{"formula": "ZrNb2Si2", "sg": "P4/mbm, No. 127", "xc": "ML-r²SCAN", "bulk modulus −V(∂P/∂V) [GPa]": 181}
{"formula": "Pd2WNi2", "sg": "Immm, No. 71", "xc": "ML-r²SCAN", "CIE 1976 lightness": 83.0}
{"formula": "SrCo2TcBr2O6", "sg": "P-1", "xc": "ML-r2SCAN+U", "∂E_g/∂p [meV/GPa]": -18}
{"formula": "Zn3Ga2Se6", "sg": "C2, No. 5", "xc": "ML-r2SCAN+rVV10 shifted to the HSE06 gap", "direct optical absorption coefficient α at λ = 589 nm [per μm]": 0.0}
{"formula": "CaP4O11", "sg": "Cm, No. 8", "xc": "ML-HSE", "electronic dipole polarizability [Å³ per formula unit]": 15.8}
{"formula": "Ba6CaOs(BO3)6", "sg": "R-3, No. 148", "xc": "ML-r²SCAN", "longitudinal speed of sound [km/s]": 4.85}
{"formula": "LiWP2O7", "sg": "C2", "xc": "ML-r2SCAN+U shifted to the HSE06 gap", "ideal solar cell efficiency for a 0.5 μm thick absorber with direct absorption only [%]": 0.1}
{"formula": "K5Li3Mg3Zn3H20", "sg": "Cmcm, No. 63", "xc": "ML-r²SCAN", "conduction-band effective mass along c [mₑ]": 0.72}
{"formula": "Mg3SiSe3S3O2", "sg": "Fmm2", "xc": "ML-r²SCAN", "max. e31,f (clamped film) [C/m²]": 0.48}
{"formula": "LiCu4O5", "sg": "I4/m", "xc": "ML-r²SCAN", "hyperbolic window width [eV]": 0.082}
{"formula": "La2ZnS4", "sg": "Pnma, No. 62", "xc": "ML-r²SCAN", "e⁻ polaron eff. mass [mₑ]": 1.79}
{"formula": "Y3IrGe2", "sg": "Pnma, No. 62", "xc": "ML-r²SCAN", "minimum plasma frequency [eV]": 1.13}
{"formula": "Y3Co7Ni2", "sg": "P-6m2", "xc": "ML-r²SCAN", "energy of cohesion [eV atom⁻¹]": 4.70}
{"formula": "PbSe(100)/CaCrO4(101) interface", "xc": "ML-r2SCAN+rVV10", "dipole potential step across the interface [eV]": 0.75}
{"formula": "Zn4Se3Te", "sg": "P-43m", "xc": "ML-r²SCAN", "max. coupling kt² [%]": 0.00}
{"formula": "TlSc(BO3)2", "sg": "R-3", "xc": "ML-r²SCAN", "ab-plane hole mass [mₑ]": 1.48}
{"formula": "InYN2", "sg": "I-42d, No. 122", "case": "nitrogen-on-indium antisite", "xc": "ML-r2SCAN with HSE06 band edges", "remark": "further charges may be stable", "(1+/0) CTL below the CBM [eV]": 0.79}
{"formula": "Mn2Si3Mo4O18", "sg": "Pmma, No. 51", "xc": "ML-r²SCAN", "mean atomic volume [Å3/atom]": 12.3}
{"formula": "Mg3Rh8B6", "sg": "Fmmm", "xc": "ML-r²SCAN", "lowest bulk plasmon energy [eV]": 17.4}
{"formula": "Sc8PtZn2", "sg": "C2/m, No. 12", "xc": "ML-r²SCAN", "T_Debye [K]": 307}
{"formula": "IrIn12Bi3", "sg": "P63mc", "xc": "ML-r²SCAN", "imaginary part of the interband dielectric function at 5 eV": 3.61}
{"formula": "Ti5MnCo4", "sg": "P4/mmm, No. 123", "xc": "ML-r²SCAN", "spin polarization at the Fermi level [%]": 56}
{"formula": "Li9Ca6Pa3AlN13", "sg": "P1, No. 1", "xc": "ML-r2SCAN with spin–orbit coupling", "conduction-band spin splitting [meV]": 1.3}
{"formula": "hexagonal YSi2(10-10)/PdS(001) interface", "xc": "ML-r2SCAN+rVV10", "shortest distance across the interface [Å]": 2.20}
{"formula": "Ca4MgPd3", "sg": "I4/mcm, No. 140", "xc": "ML-r²SCAN", "cohesive energy including spin-orbit coupling [eV atom⁻¹]": 3.35}
{"formula": "MgCdTe2", "sg": "R3m", "xc": "ML-r2SCAN+rVV10 shifted to the HSE06 gap", "ordinary refractive index at 589 nm": 2.72}
{"formula": "amorphous Ta0.41In0.3Bi0.29O1.91", "xc": "ML-r2SCAN with HSE06's shift", "remark": "a learned potential made the glass; this method failed a lab check", "refractive index n at λ = 633 nm": 2.180}
{"formula": "AuCr4S8", "sg": "F-43m", "xc": "ML-r²SCAN", "phonon contribution to the Helmholtz free energy (T = 600 K) [meV atom⁻¹]": -114}
{"formula": "CdSi3Ni3Rh", "sg": "P-43m, No. 215", "xc": "ML-r²SCAN", "mean imaginary dielectric constant ε₂ due to interband transitions at wavelengths of 800 to 2500 nm": 29.3}
{"formula": "Mo(100)/ZrN(100) interface", "xc": "ML-r2SCAN+rVV10", "work function of Mo minus that of ZrN [eV]": 1.81}
{"formula": "HfIrZn", "sg": "Cmcm, No. 63", "xc": "ML-r²SCAN", "−ε_1/ε_2 at 633 nm": 0.04}
{"formula": "AgZnBSe3", "sg": "Pm, No. 6", "case": "T = 300 K", "xc": "ML-r2SCAN+rVV10", "frequency below which phonons contribute 90% of κ_L [cm⁻¹]": 109}